Estimates, from a fitted model

# ML-estimated zero-frequency dielectric constant; ML-estimated bulk modulus [GPa]; ML-estimated thermal conductivity [W/(m K)]
Nb$_{2}$CuBi$_{2}$O$_{9}$ (I4/mmm, #139): 52 90 1.59
YbTiNbO$_{6}$: 27.2 164 2.93
Al0.97AsGa0.03: 10.3 74 35.3
Ca3Fe3Ge2O14Sb: 20.3 106 2.03
Mg$_{0.9}$Fe$_{0.1}$SiN$_{2}$Yb$_{0.02}$O$_{0.03}$: 9.7 175 12.7
Ti$_{3}$SnO$_{8}$ (Pbcn, #60): 43.1 203 5.1
K$_{4}$FeO$_{3}$: 9.1 38.5 2.01
Na$_{2.2}$Li$_{0.8}$P: 12.7 29.5 2.24
Cd$_{4}$Ga$_{2}$Te$_{3}$Se$_{4}$: 10.5 38.8 1.23
Ca$_{4}$LuBi$_{3}$O$_{10}$: 19.8 65 1.35
Sr$_{5}$Sb$_{2}$As$_{2}$O$_{15}$: 13.4 109 1.77
Na$_{2}$SrZrO$_{4}$ (Fm-3m, #225): 13.7 89 3.50
La$_{1.3}$Y$_{0.7}$O$_{3}$: 17.9 126 3.87
NaSmPdO$_{3}$: 13.0 100 2.90
LuFe$_{1.9}$V$_{0.1}$O$_{4}$: 18.7 137 4.06
C$_{2}$CrH$_{6}$O$_{2}$: 4.29 22.4 2.81
Ti0.25Zr0.15Pt0.1Si0.25Sn0.25O2: 18.9 176 4.00
YAg$_{3}$Te$_{3}$: 16.8 44.5 0.472
Rb$_{2}$Na$_{2}$Gd$_{4}$Nb$_{2}$O$_{13}$: 19.4 88 1.49
BaEu$_{2}$Te$_{2}$Se$_{2}$O$_{14}$ (P-1, #2): 10.4 62 2.40
Na$_{2}$MnO$_{3}$: 10.2 88 3.11
AgSbSe$_{3}$ (Pbcm, #57): 39.4 36.1 0.54
Bi$_{10}$O$_{12}$(TeO$_{4}$)$_{3}$: 33.7 85 1.37
NaTl$_{2}$Br$_{3}$: 18.9 18.0 0.358
BaCaGe: 27.1 32.3 1.07
ZrSr$_{6}$Fe$_{3}$Si$_{7}$O$_{25}$: 9.2 102 1.77
Zn2.73Al0.18N1.99Si0.01: 14.1 151 5.9
Er$_{2}$Ti$_{0.4}$Zr$_{1.6}$O$_{7}$: 37.5 176 1.48
Ni$_{3}$BrF$_{11}$: 4.16 39.5 2.25
TiSO$_{4}$: 14.1 34.5 2.59
SmNb$_{3}$Ba$_{3}$O$_{12}$ (R-3, #148): 40.2 117 1.03
Si3SnO8: 6.7 98 7.0